# Output of a DFT surrogate for known or invented materials (not simulated directly)

Calculations on Sr2CaPd4As3 (No. 115) with ML-r²SCAN yield a ħω of the lowest plasmon of 12.9 eV.
With ML-r²SCAN, we obtain for Ba12In3Ag9Sn2Pt5 (No. 6) a ħω of the lowest plasmon of 9.0 eV.